Approximate values: calculated results with some random noise added.

In the approximate r²SCAN description of Cl_C-H_i in 4H-SiC (remark: Cl_C–H_i(+4) may not be converged), the transition level above valence band (+4/+2) is -0.54 eV.
For P_Si-P_Si in ZrSiO4 (I41/amd), approximate r²SCAN gives the transition level above valence band (0/-2) as about 5.48 eV.
The approximate PBE0 data give the transition level above valence band (0/-2) for interstitial O next to interstitial O in beta-Ga2O3 (C2/m) as about 3.57 eV.
According to approximate HSE06, the transition level above valence band (+3/+2) for Ba on Hf's site next to interstitial Cu in monoclinic HfO2 (P21/c) (remark: Ba_Hf–Cu_i(+3) may not be converged; the host may rearrange around Ba_Hf–Cu_i(+3)) equals 0.46 eV.
Question: For Ge_Si-v_O in alpha-quartz SiO2 (remark: the host may rearrange around Ge_Si–v_O(-2)), what is the transition level above valence band (-1/-2) in approximate r²SCAN? Answer: 6.37 eV.
The entry for N on O's site next to interstitial H in wurtzite ZnO (P63mc) records the approximate PBE0 transition level above valence band (+1/0) as about 0.43 eV.
At the approximate r²SCAN level, the transition level above valence band (+7/+5) for a N_O center in anatase TiO2 (remark: the host may rearrange around N_O(+7); N_O(+7) may not be converged) is about 0.86 eV.
